{"formula": "monoclinic ScTaO4 (scandium tantalum oxide)", "sg": "C2/m, no. 12", "case": "Sc vacancy hopping, ion charge: 3, path: the easiest", "xc": "ML-HSE06 on a learned potential's paths", "diffusion energy barrier [eV]": 1.81}
{"formula": "Li3Al2CrO6", "sg": "C2/m", "case": "Cr migration by the vacancy mechanism, charge: 2, path: the easiest", "xc": "ML-r²SCAN on a learned potential's paths", "diffusion energy barrier [eV]": 2.97}
{"formula": "orthorhombic CaOs2B2 (calcium osmium boride)", "sg": "Fddd, no. 70", "case": "Os vacancy hopping, path: the easiest", "xc": "ML-r²SCAN on a learned potential's paths", "diffusion energy barrier [eV]": 2.89}
{"formula": "trigonal Ni25Ge9 (nickel germanide)", "sg": "P-3, no. 147", "case": "Ni vacancy hopping, path: the easiest", "xc": "ML-r²SCAN on a learned potential's paths", "diffusion energy barrier [eV]": 0.88}